Rough figures, taken from calculations and perturbed at random.

For Zn_Ge at the GaAs/Ge(110) heterointerface (impurity sheet density 1.46×10¹⁴ cm⁻²), the segregation energy relative to bulk germanium expected from approximate r²SCAN is about -0.2 eV.
The energy of segregation to the interface from within Si0.25Ge0.75 obtained with approximate r²SCAN for Pb substituting for Ge or Si at the interface of Ge grown on Si0.25Ge0.75(001) (impurity sheet density 0.79×10¹⁴ cm⁻²) (remark: the alloy is an ordered stand-in) is about -0.01 eV.
The entry for Ge in place of Al or In at the interface of In0.5Al0.5As on InP(001) (1.43×10¹⁴ per cm²) records the approximate HSE06 energy of segregation to the interface from within InP as about -0.2 eV.
Evaluating the energy of segregation to the interface from within Si0.75Ge0.25 for N substituting for Ge or Si at the Si0.75Ge0.25/Si(001) heterointerface (impurity sheet density 1.69×10¹⁴ cm⁻²) (remark: another sort of site lies lower; the alloy is an ordered stand-in; a nearly equal site gives another shift) with approximate HSE06 gives 0.1 eV.
With approximate r²SCAN, the energy of segregation to the interface from within GaN for interfacial Sn occupying Al or Ga lattice sites in the AlN/GaN(0001) heterostructure (impurity sheet density 0.71×10¹⁴ cm⁻²) is 0.29 eV.
The table lists the approximate HSE06 segregation energy relative to bulk silicon for As substituting for Ge or Si at the Si0.5Ge0.5/Si(111) heterointerface (impurity sheet density 1.95×10¹⁴ cm⁻²) (remark: the alloy is an ordered stand-in) as about 0.02 eV.
Based on approximate HSE06, the segregation energy relative to bulk silicon for P in place of Ge or Si at the interface of Ge on Si(111) (1.95×10¹⁴ per cm²) is estimated at 0.07 eV.
According to approximate r²SCAN, the energy of segregation to the interface from within GaAs for interfacial Be occupying Ga or In lattice sites in the In0.5Ga0.5P/GaAs(001) heterostructure (impurity sheet density 1.56×10¹⁴ cm⁻²) equals about 0.0 eV.
For reference, the approximate r²SCAN energy of segregation to the interface from within Al0.25Ga0.75As for O_As at the Al0.25Ga0.75As/GaAs(001) interface (impurity sheet density 1.56×10¹⁴ cm⁻²) is -0.03 eV.
Within the approximate r²SCAN approximation, the segregation energy relative to bulk germanium for an interstitial sodium impurity at the film-substrate interface of Si0.5Ge0.5 on Ge(001) (impurity sheet density 0.78×10¹⁴ cm⁻²) (remark: the alloy is an ordered stand-in) takes the value -0.1 eV.
For the segregation energy relative to bulk silicon of N replacing Ge or Si at the interface between Ge and the Si(110) substrate (impurity sheet density 1.59×10¹⁴ cm⁻²) (remark: another sort of site lies lower), approximate HSE06 yields -0.21 eV.
The approximate r²SCAN number for the energy of segregation to the interface from within Si0.5Ge0.5 of Te substituting for Ge or Si at the Si0.5Ge0.5/Si(111) heterointerface (impurity sheet density 0.65×10¹⁴ cm⁻²) (remark: the alloy is an ordered stand-in) is about 0.0 eV.
The approximate r²SCAN value of the energy of segregation to the interface from within Si0.75Ge0.25 for interstitial bromine at the interface of silicon grown on (001)-oriented Si0.75Ge0.25 (impurity sheet density 0.83×10¹⁴ cm⁻²) (remark: the alloy is an ordered stand-in) is about 0.0 eV.
Using approximate r²SCAN, we find that the energy of segregation to the interface from within Si0.5Ge0.5 for Bi in place of Ge or Si at the interface of Si0.5Ge0.5 on Si(111) (1.95×10¹⁴ per cm²) (remark: the alloy is an ordered stand-in) is -0.07 eV.
Density functional theory with approximate HSE06 puts the energy of segregation to the interface from within GaAs for interfacial Mn occupying Al or Ga lattice sites in the Al0.5Ga0.5As/GaAs(001) heterostructure (impurity sheet density 1.56×10¹⁴ cm⁻²) at 0.1 eV.
Question: For Sb_As at the In0.25Ga0.75As/GaAs(001) interface (impurity sheet density 1.56×10¹⁴ cm⁻²), what is the energy of segregation to the interface from within In0.25Ga0.75As in approximate r²SCAN? Answer: 0.0 eV.
With exchange and correlation described by approximate r²SCAN, the energy of segregation to the interface from within Al0.25Ga0.75As for interfacial Sc occupying Al or Ga lattice sites in the Al0.25Ga0.75As/GaAs(001) heterostructure (impurity sheet density 1.56×10¹⁴ cm⁻²) is -0.04 eV.
